At the ML-r²SCAN level, KLaGaPIr2 (P1, #1) shows a K0 of 55 GPa.